Predictions of a model fitted to DFT for real and hypothetical materials (not first-principles results)

- TaScGe$_2$As$_2$ (P4mm): ML-r²SCAN D(E$_F$) 0.31 per eV per atom
- Cd$_2$ZnTe$_3$ (Cc): ML-r²SCAN max. piezo charge constant d (shear mode) 2.6 pC/N